Estimates, from a fitted model

ML-estimated static dielectric constant
Ca5Nb4S15 | 24.3
MnCr2CuO8 | 8.9
Ba2Sr2As2O | 28.1
Ca2H3Cl | 10.0
TiSmAsO6 | 19.9
BaO7SiTl4Zr | 27.6
S6I2O11 | 6.2
Sr5Ta0.45Nb3.55O15 | 44.3
FeSm2O4 | 19.8
Sr2DyNbCe0.0135Pr0.0045O6.04 | 29.0
Sr2MgPb2O7 [P-421m] | 17.7
GeNb2O6 | 55
La4In2O9 | 16.1
strontium zinc niobate | 45.6
NaAl3Si2As2O14 | 7.3
Tm2MgSnS6 | 15.8